Approximate values from a learned model for materials that may not exist (not simulated directly):

In0.1875Al0.6875Ga0.125P/AlP heterojunction on GaAs0.375P0.625(001) / ML-HSE06 + spin-orbit coupling (remark: this method failed a lab check) / valence-band edge of the first layer above that of the second layer 0.17 eV
Zn0.9375Cd0.0625S0.375Te0.625/In0.1875Ga0.8125As on InP(001) / ML-HSE06 + spin-orbit coupling (remark: this method failed a lab check) / valence-band edge of the first layer above that of the second layer -0.40 eV